Provenance: each value below was estimated by a machine-learned model emulating the named method, and none was calculated or measured. Some random noise has been added.

In the case of interstitial ruthenium at the plane of contact between WN and Si(110) (remark: an idealized interface), the dopant segregation energy (positive if the dopant prefers the semiconductor interior to every interface site) from ML-predicted DFT (r2SCAN) is -2.14 eV.
For the amorphous HfO2/Si3Ge(001) heterointerface hosting an extra lithium atom between lattice sites (remark: an idealized interface; a learned potential made the glass), we find the ML-predicted DFT (r2SCAN) bulk-to-interface segregation energy to be about -1.8 eV.
Applied to a substitutional aluminum atom at the ZrW2/Si(100) interface (remark: an idealized interface), ML-predicted DFT (r2SCAN) gives the best-site segregation energy (interface minus semiconductor interior) as -1.36 eV.
Here the segregation energy for interstitial sulfur at the plane of contact between Al (fcc) and Si(110) (remark: an idealized interface) is given by ML-predicted DFT (r2SCAN) as about -4.2 eV.
Applied to an interface between NbNi3 (relaxed from COD 1522733) and Si(111) containing tin occupying one Si site (remark: an idealized interface), ML-predicted DFT (r2SCAN) gives the bulk-to-interface transfer energy (dopant energy at the best interface site minus that in the semiconductor) as -0.09 eV.
Next is copper at an interstitial site sitting between the Cd film and the Si(111) surface (remark: an idealized interface), where ML-predicted DFT (r2SCAN) puts the interface segregation energy (referenced to the dopant inside the semiconductor, negative if the best interface site attracts it) at about -1.5 eV.
In the ML-predicted DFT (r2SCAN) description of one chromium atom in an interstitial position located at the Si(110)/ScSn2 boundary (remark: an idealized interface), the dopant segregation energy (positive if the dopant prefers the semiconductor interior to every interface site) is about -1.10 eV.
The value we adopt for the ML-predicted DFT (r2SCAN) dopant segregation energy of aluminum substituting for Si in the interfacial region of YZn/Si(100) (remark: an idealized interface) is -1.1 eV.
The interface segregation energy (referenced to the dopant inside the semiconductor, negative if the best interface site attracts it) that ML-predicted DFT (r2SCAN) assigns to the N_Ge substitutional defect at the buried interface of Cr-covered Ge(111) (remark: an idealized interface) is about -3.7 eV.
If you need the segregation energy per atom (most stable interface position minus a position inside the semiconductor) for interstitial zinc at the interface that Si(111) forms with TiAl2 (remark: an idealized interface), ML-predicted DFT (r2SCAN) gives about -1.45 eV.
As for a single cobalt interstitial at the buried interface of Yb-covered Si(100) (remark: an idealized interface), the segregation energy with ML-predicted DFT (r2SCAN) comes out at about -1.4 eV.
For reference, the ML-predicted DFT (r2SCAN) segregation energy (final minus initial energy as the dopant leaves the semiconductor interior for the best interface site) for tin on a host lattice site at the plane of contact between TiAl and SiGe(110) (remark: an idealized interface) is -0.3 eV.
Entry for the Er5Si3/Ge(100) interface with interstitial titanium (remark: an idealized interface): ML-predicted DFT (r2SCAN) segregation energy (minimum dopant energy over interface sites minus its energy within the semiconductor) = -3.3 eV.
For the TiPt3/Ge(100) heterointerface hosting interstitial fluorine (remark: an idealized interface), the interface segregation energy (referenced to the dopant inside the semiconductor, negative if the best interface site attracts it) at the ML-predicted DFT (r2SCAN) level of theory is -0.1 eV.
For the dopant segregation energy of substitutional nitrogen located at the SiGe3(001)/amorphous Ta0.8Zr0.2O2.4 boundary (remark: an idealized interface; a learned potential made the glass), ML-predicted DFT (r2SCAN) yields about -1.36 eV.
Based on ML-predicted DFT (r2SCAN), the interfacial dopant segregation energy for a single carbon interstitial in the interfacial region of YB12/Si(110) (remark: an idealized interface) is estimated at -2.0 eV.
